Predictions of a model fitted to DFT for possibly hypothetical materials (not first-principles results):

Within ML-r²SCAN+rVV10, P6/mmm CoSn(0001) with a P6₃/mmc Ru(0001) overlayer (remark: this method failed a lab check) is found to have a W_sep of 4.70 J/m2.
Within ML-r²SCAN+rVV10, Pbcn AlTaO₄(001) with an I4̄2d MgGeAs₂(001) overlayer (remark: this method failed a lab check) is found to have a W_sep of 0.96 J/m2.
Within ML-r²SCAN+rVV10, Pn-3m SiC2N4(100) on I41/amd In2S3(001) (remark: this method failed a lab check) is found to have a W_sep of 0.75 J/m2.
Within ML-r²SCAN+rVV10, R3̄m Bi₂GeTe₄(0001) with a R3̄m Bi₂Te₃(0001) overlayer (remark: this method failed a lab check) is found to have a W_sep of 0.30 J/m2.
P2₁3 CoSi(100) with a Pnma GdGaO₃(100) overlayer was studied in ML-r²SCAN+rVV10 (remark: this method failed a lab check), where its W_sep equals 1.72 J/m2.
Within ML-r²SCAN+rVV10, I4/mmm MoSi₂(110) with a Fm3̄m LaSe(100) overlayer (remark: this method failed a lab check) is found to have a W_sep of 1.81 J/m2.
Within ML-r²SCAN+rVV10, Pmc2₁ AlGaN₂(010) [wurtzite (10-10)] with an I4/mcm Ta₂Si(112) overlayer (remark: this method failed a lab check) is found to have a W_sep of 3.00 J/m2.
P6/mmm ZrB₂(112̄0) with an I4/mmm Bi₂O₂Se(103) overlayer was studied in ML-r²SCAN+rVV10 (remark: this method failed a lab check), where its W_sep equals 2.43 J/m2.
Pm-3m NbRh3(110) on Pm-3m VIr3(100), fit 3 was studied in ML-r²SCAN+rVV10 (remark: this method failed a lab check), where its W_sep equals 5.88 J/m2.
Pca2₁ ZrO₂(110) with an I4/m Zr₅Te₄(110) overlayer was studied in ML-r²SCAN+rVV10 (remark: this method failed a lab check), where its W_sep equals 1.18 J/m2.
Cmcm CaAg(010) with a C2/m MgMoO₄(110) overlayer was studied in ML-r²SCAN+rVV10 (remark: this method failed a lab check), where its W_sep equals 1.16 J/m2.
Within ML-r²SCAN+rVV10, I4/mcm Ir₃Si(101) with a Pnma MgB₄(101) overlayer (remark: this method failed a lab check) is found to have a W_sep of 3.80 J/m2.
Pnma Ca3AsN(100) on Fm-3m NbN(100) was studied in ML-r²SCAN+rVV10 (remark: this method failed a lab check), where its W_sep equals 1.01 J/m2.
Within ML-r²SCAN+rVV10, Pm3̄m Cu₃Au(100) with a P6₃/mmc Cd(0001) overlayer (remark: this method failed a lab check) is found to have a W_sep of 2.23 J/m2.
Within ML-r²SCAN+rVV10, F4̄3m GaAs(100) with a R3̄m B₆As(011̄2) overlayer (remark: this method failed a lab check) is found to have a W_sep of 2.47 J/m2.
Within ML-r²SCAN+rVV10, R3̄m Ca₂PI(0001) with a Pm3̄m ZrIr₃(100) overlayer (remark: this method failed a lab check) is found to have a W_sep of 0.98 J/m2.
Within ML-r²SCAN+rVV10, R-3m LaCuO2(01-12) on Fm-3m BaTe(100) (remark: this method failed a lab check) is found to have a W_sep of 0.60 J/m2.
Within ML-r²SCAN+rVV10, P4̄m2 AlInP₂(112) [zincblende (110)] with an Immm CsS(011) overlayer (remark: this method failed a lab check) is found to have a W_sep of 0.37 J/m2.
Within ML-r²SCAN+rVV10, P6₃/mmc BaAgP(101̄0) with a Fmmm Rb₂P₃(111) overlayer, lattice match 2 (remark: this method failed a lab check) is found to have a W_sep of 0.55 J/m2.
Within ML-r²SCAN+rVV10, Fd3̄m Ca₂Ta₂O₇(100) with a P6₃/mmc V₂AlC(0001) overlayer (remark: this method failed a lab check) is found to have a W_sep of 1.94 J/m2.
I4̄2d AgAlSe₂(110) with an Immm RbO(001) overlayer was studied in ML-r²SCAN+rVV10 (remark: this method failed a lab check), where its W_sep equals 0.32 J/m2.
Pn3̄m Cu₂O(111) with a P3̄m1 BaMg₂P₂(0001) overlayer was studied in ML-r²SCAN+rVV10 (remark: this method failed a lab check), where its W_sep equals 1.62 J/m2.
Within ML-r²SCAN+rVV10, Fm3̄m VN(100) with a Pna2₁ BiInO₃(100) overlayer (remark: this method failed a lab check) is found to have a W_sep of 1.53 J/m2.
Fd3̄m Ge(100) with a Pna2₁ ZnSiN₂(010) overlayer, lattice match 2 was studied in ML-r²SCAN+rVV10 (remark: this method failed a lab check), where its W_sep equals 1.61 J/m2.